ML-r2SCAN+rVV10 predicts that amorphous (Al2O3)0.375(Bi2O3)0.337(Nb2O5)0.212(SiO2)0.077 (remark: a learned potential made the glass) has an elastic modulus of 77 GPa.